Estimates, from a fitted model

# ML-estimated modulus of compression [GPa]; ML-estimated room-temperature thermal conductivity [W/(cm K)]; ML-estimated formation energy [eV/atom]; ML-estimated volume per atom [Å³ per atom]
Fe1.86Ca0.14SiO4: 142 0.0277 -2.28 10.94
Imm2 BiCr2: 76 0.061 0.13 18.37
NdGeO4: 147 0.0390 -2.84 13.26
Zr0.6Eu0.4Ge2: 88 0.116 -0.65 19.62
Pd3Au4Si4: 149 0.229 -0.30 15.43
Dy2Hg2O5: 100 0.0219 -2.37 15.28
TiHf12: 108 0.192 -0.05 22.1
SmMgO3: 148 0.0456 -3.33 11.74
Ba0.92Ni4Sb5.71Sn6.29: 85 0.173 -0.32 23.1
NiIr2: 296 0.72 0.02 13.21
Ca0.15Gd0.85B0.44Pd3: 144 0.166 -0.76 16.20
Tl1.64C0.36Rh2O7: 163 0.0290 -0.93 11.93
Rb6Mn2S5: 22.9 0.0120 -1.31 32.0
CaRhAs3: 90 0.0498 -0.73 19.46
Mn2TiS4: 61 0.0155 -1.21 18.53
CeVS4: 57 0.0157 -1.50 22.1
I4/mmm Eu2CaCu2(PS4)2: 47.7 0.0122 -1.28 21.5
Ru2Cd2S7: 85 0.0382 -0.51 18.80
YSi6: 93 0.125 -0.17 19.25
K4IrO4: 36.0 0.0169 -1.44 18.89
Au2S3: 30.5 0.0308 0.00 21.8
LaB5.9073Si0.1827: 173 0.80 -0.54 10.42
GdPd2.88Cu0.12B0.35: 144 0.178 -0.77 16.19
AlNiMo: 190 0.123 -0.33 13.49
AlRu2O: 257 0.456 -1.06 11.70
K2RhO3: 42.8 0.0239 -1.37 16.94
Li2MgZnSi4O11: 92 0.0289 -2.94 11.41
FeS3: 79 0.074 -0.44 16.16
Y0.97Nd0.03S3B0.35: 62 0.0170 -1.54 20.2
InCrSe3: 44.2 0.0177 -0.68 23.2
B0.67C0.39N0.61: 363 2.97 -0.92 6.23
CaSn0.8Ti0.2O3: 163 0.0279 -2.75 12.14